Surrogate-model predictions

{"formula": "P-4m2 InGaSb2 (001) [zincblende (100)]/P4/nmm PrOBr (001) stack", "xc": "estimated r2SCAN+rVV10", "work of separation W_sep [J m⁻²]": 0.2}
{"formula": "I4/mmm ZrH2(101) on Pm-3m NdB6(111)", "xc": "estimated r2SCAN+rVV10", "work of separation W_sep [J m⁻²]": 2}
{"formula": "P6_3/mmc Hf (10-10)/I4/mmm ZrH2 (101) stack", "xc": "estimated r2SCAN+rVV10", "work of separation W_sep [J m⁻²]": 2.8}
{"formula": "Pmmn RuB2 (110)/R-3m SrCN2 (01-12) stack", "xc": "estimated r2SCAN+rVV10", "remark": "this method failed a lab check: work of separation", "work of separation W_sep [J m⁻²]": 1.5}
{"formula": "Pm-3m NdZn (110)/Pna2_1 ZnGeN2 (010) stack", "xc": "estimated r2SCAN+rVV10", "remark": "this method failed a lab check: work of separation", "work of separation W_sep [J m⁻²]": 2.4}
{"formula": "R-3m RbTmS2 (10-14)/P3_121 GaPO4 (10-10) stack", "xc": "estimated r2SCAN+rVV10", "work of separation W_sep [J m⁻²]": 0.6}
{"formula": "Fm-3m Pd (111)/I-42d SiO2 (100) stack", "xc": "estimated r2SCAN+rVV10", "remark": "this method failed a lab check: work of separation", "work of separation W_sep [J m⁻²]": 1.8}
{"formula": "P6_3/mmc Nb2AlC (10-10)/I-42d AgAlTe2 (101) stack", "xc": "estimated r2SCAN+rVV10", "remark": "this method failed a lab check: work of separation", "work of separation W_sep [J m⁻²]": 1}
{"formula": "Pnma MoGe2(100) on Fm-3m KCl(100)", "xc": "estimated r2SCAN+rVV10", "remark": "this method failed a lab check: work of separation", "work of separation W_sep [J m⁻²]": 0.3}
{"formula": "Pm-3m HoTl (111)/Pmmn CuTe (001) stack", "xc": "estimated r2SCAN+rVV10", "work of separation W_sep [J m⁻²]": 1.4}
{"formula": "C2/m Pt3Si (10-1)/Cmcm YGe3 (010) stack", "xc": "estimated r2SCAN+rVV10", "work of separation W_sep [J m⁻²]": 3.4}
{"formula": "I4_1md TaP (101)/Fm-3m YH2 (111) stack", "xc": "estimated r2SCAN+rVV10", "work of separation W_sep [J m⁻²]": 2.6}
{"formula": "C2/m TaAs2 (10-1)/Immm CsS (010) stack", "xc": "estimated r2SCAN+rVV10", "remark": "this method failed a lab check: work of separation", "work of separation W_sep [J m⁻²]": 0.5}
{"formula": "Au (111) bonded to NiSi2 (111) (fluorite structure)", "xc": "estimated r2SCAN+rVV10", "remark": "this method has passed no lab check, and failed one on pairs that react", "work of separation W_sep [J m⁻²]": 2.3}
{"formula": "P4_2/mnm TaO2 (100)/Fddd Ag2SO4 (001) stack", "xc": "estimated r2SCAN+rVV10", "remark": "this method failed a lab check: work of separation", "work of separation W_sep [J m⁻²]": 1.5}
{"formula": "P6_3/mcm Zr5Si3 (10-10)/Pm-3m LaMg (110) stack", "xc": "estimated r2SCAN+rVV10", "work of separation W_sep [J m⁻²]": 2.5}
{"formula": "Pm-3m TmTl(100) on Pm-3m LaMg(100)", "xc": "estimated r2SCAN+rVV10", "work of separation W_sep [J m⁻²]": 2.1}
{"formula": "Pm-3n Mo3Si(110) on P-6m2 WC(10-10)", "xc": "estimated r2SCAN+rVV10", "work of separation W_sep [J m⁻²]": 4.8}
{"formula": "P63/mmc La(0001) on Cmcm ScSi(010)", "xc": "estimated r2SCAN+rVV10", "work of separation W_sep [J m⁻²]": 1.9}
{"formula": "AgMg (110) bonded to SrVO3 (110) (cubic perovskite structure)", "xc": "estimated r2SCAN+rVV10", "remark": "this method has passed no lab check, and failed one on pairs that react", "work of separation W_sep [J m⁻²]": 1.2}
{"formula": "Pm-3m LaSn3(111) on P-62m CaAgP(0001)", "xc": "estimated r2SCAN+rVV10", "remark": "this method failed a lab check: work of separation", "work of separation W_sep [J m⁻²]": 0.9}
{"formula": "P4/mbm Ta3B2 (111)/P6_3/mmc PdTe (10-10) stack", "xc": "estimated r2SCAN+rVV10", "work of separation W_sep [J m⁻²]": 2.7}
{"formula": "C2/m Nb6C5 (11-1)/P2_1/c La2Si2O7 (001) stack", "xc": "estimated r2SCAN+rVV10", "remark": "this method failed a lab check: work of separation", "work of separation W_sep [J m⁻²]": 1.5}
{"formula": "P-6m2 WC(10-10) on I-42m Cu2ZnSiTe4(110)", "xc": "estimated r2SCAN+rVV10", "remark": "this method failed a lab check: work of separation", "work of separation W_sep [J m⁻²]": 1.2}
{"formula": "Pnma IrGe (011)/P4_2/mnm SnO2 (101) stack", "xc": "estimated r2SCAN+rVV10", "remark": "this method failed a lab check: work of separation", "work of separation W_sep [J m⁻²]": 1.4}
{"formula": "P6_3mc MoN (10-10)/Pm-3m LaCd (110) stack", "xc": "estimated r2SCAN+rVV10", "work of separation W_sep [J m⁻²]": 3}
{"formula": "Pnma Ca3SiO (001)/F-43m GaP (110) stack", "xc": "estimated r2SCAN+rVV10", "work of separation W_sep [J m⁻²]": 1.3}
{"formula": "C2/c Cu6Sn5 (100)/P4_2/mnm MoO2 (001) stack", "xc": "estimated r2SCAN+rVV10", "work of separation W_sep [J m⁻²]": 1.3}
{"formula": "Sr (111) bonded to TiSi2 (010) (C54 structure)", "xc": "estimated r2SCAN+rVV10", "remark": "this method has passed no lab check, and failed one on pairs that react", "work of separation W_sep [J m⁻²]": 1.8}
{"formula": "Pm-3m TiIr3 (100)/Pm-3m ZrIr3 (110) stack", "xc": "estimated r2SCAN+rVV10", "work of separation W_sep [J m⁻²]": 5.4}
{"formula": "P-3m1 TiS2 (0001)/P-3m1 SrZn2P2 (0001) stack", "xc": "estimated r2SCAN+rVV10", "work of separation W_sep [J m⁻²]": 0.5}
{"formula": "Cmcm V2B3 (111)/R-3m Cs2O (0001) stack", "xc": "estimated r2SCAN+rVV10", "remark": "this method failed a lab check: work of separation", "work of separation W_sep [J m⁻²]": 0.6}